CeP2O7 in P1 by ML-r²SCANh → electronic permittivity 3.2
Dy5Ga3O12 in Ia-3d by ML-r2SCAN meta-GGA → electronic permittivity by r2SCAN 3.8
Cr2KInO4 in P-3m1 by ML-r2SCAN meta-GGA → electronic permittivity 5.4
Cs4V6Te3Pd9Pb11O46 in P2 by ML-HSE06 hybrid DFT → electronic permittivity 4.6